# Output of a DFT surrogate

compound & method & remark & electron barrier [eV] \\
\hline
RuO2 (100) on top of CaF2 (110) & ML-r2SCAN+rVV10 with HSE06 band edges & this method failed a lab check & 4.47 \\
P63/mmc Ti3AlC2(0001) on Pnma SrCaSi(001) & ML-r2SCAN+rVV10 with HSE06 band edges & this method failed a lab check & 0.34 \\
Cu (111) on top of GaF3 (01-12) & ML-r2SCAN+rVV10 with HSE06 band edges & this method failed a lab check & 0.81 \\
V6Si5 (110) on top of hexagonal CdS (10-10) & ML-r2SCAN+rVV10 with HSE06 band edges & this method failed a lab check & 0.15 \\
Pd2Si (0001) on top of ilmenite-type CaSnO3 (10-14) & ML-r2SCAN+rVV10 with HSE06 band edges & this method failed a lab check & 1.14 \\
CoGa (110) on top of Dy2O2Te (103) & ML-r2SCAN+rVV10 with HSE06 band edges & this method failed a lab check; 4f levels left out & 0.70 \\
Ti (10-11) on top of KSmS2 (0001), lattice match 2 & ML-r2SCAN+rVV10 with HSE06 band edges & this method failed a lab check; 4f levels left out & 2.72 \\
Pt (111) on top of ZnP2 (001) & ML-r2SCAN+rVV10 with HSE06 band edges & this method failed a lab check & 1.00 \\
Nb2Se (001) on top of cubic ZnS (110) & ML-r2SCAN+rVV10 with HSE06 band edges & this method failed a lab check & 1.15 \\
SrPd2 (100) on top of rhombohedral LaAlO3 (01-12), lattice match 3 & ML-r2SCAN+rVV10 with HSE06 band edges & this method failed a lab check & 2.08 \\
RuO2 (110) on top of Na3Sb (0001) & ML-r2SCAN+rVV10 with HSE06 band edges & this method failed a lab check & 0.54 \\
PrHg (100) on top of SrTiO3 (100) & ML-r2SCAN+rVV10 with HSE06 band edges & this method failed a lab check; 4f levels left out & 0.04 \\
Sr (0001) on top of Y2SiO5 (20-1) & ML-r2SCAN+rVV10 with HSE06 band edges & this method failed a lab check & 1.26 \\
I41/amd Mo2N(100) on P-4m2 HgCdTe2(100) [zincblende (110)] & ML-r2SCAN+rVV10 with HSE06 band edges & this method failed a lab check & -0.37 \\
ZrN (100) on top of AgInO2 (01-12) & ML-r2SCAN+rVV10 with HSE06 band edges & this method failed a lab check & -0.21 \\
I4/mmm Pa(110) on P-62m NaO(10-10) & ML-r2SCAN+rVV10 with HSE06 band edges & this method failed a lab check & 1.00 \\
NbAs (001) on top of Mg2NF (001) & ML-r2SCAN+rVV10 with HSE06 band edges & this method failed a lab check & 0.96 \\
I41/amd Sn(101) on C2/m Sc2Si2O7(110) & ML-r2SCAN+rVV10 with HSE06 band edges & this method failed a lab check & 1.86 \\
Pa-3 CuS2(100) on Cmc21 Ca3Ti2O7(100) & ML-r2SCAN+rVV10 with HSE06 band edges & this method failed a lab check & 2.98 \\
YNi2 (111) on top of Cu2MgSiSe4 (110) & ML-r2SCAN+rVV10 with HSE06 band edges & this method failed a lab check & 0.76 \\
YbSi2 (11-21) on top of V2MoO8 (010) & ML-r2SCAN+rVV10 with HSE06 band edges & this method failed a lab check & -0.12 \\
TaO2 (100) on top of HgCdTe2 (100) [zincblende (110)], lattice match 2 & ML-r2SCAN+rVV10 with HSE06 band edges & this method failed a lab check & -0.41 \\
Ti5Si4 (100) on top of MgGeP2 (110) & ML-r2SCAN+rVV10 with HSE06 band edges & this method failed a lab check & 0.89 \\
Co2FeAl (110) on top of MgNb2O6 (100) & ML-r2SCAN+rVV10 with HSE06 band edges & this method failed a lab check & 1.96 \\
I41/amd Sn(100) on Fddd RuAl2(001) & ML-r2SCAN+rVV10 with HSE06 band edges & this method failed a lab check & 0.73 \\
Fm-3m Au(111) on P213 RuGe(100) & ML-r2SCAN+rVV10 with HSE06 band edges & this method failed a lab check & 0.35 \\
P3121 IrGe4(0001) on Fd-3m La2Hf2O7(110) & ML-r2SCAN+rVV10 with HSE06 band edges & this method failed a lab check & 2.24 \\
Pm-3m MgPd(110) on Ia-3 Y2O3(110) & ML-r2SCAN+rVV10 with HSE06 band edges & this method failed a lab check & 1.81 \\
P6/mmm SrAg5(10-10) on I-4 Cu2ZnSnSe4(100) & ML-r2SCAN+rVV10 with HSE06 band edges & this method failed a lab check & 0.17 \\
MnAl (001) on top of cubic ZnS (110) & ML-r2SCAN+rVV10 with HSE06 band edges & this method failed a lab check & 1.12 \\
HfSiS (001) on top of AlGaAs2 (112) [zincblende (110)] & ML-r2SCAN+rVV10 with HSE06 band edges & this method failed a lab check & 1.07 \\
V3Si (110) on top of CaMg2As2 (10-11) & ML-r2SCAN+rVV10 with HSE06 band edges & this method failed a lab check & 0.46 \\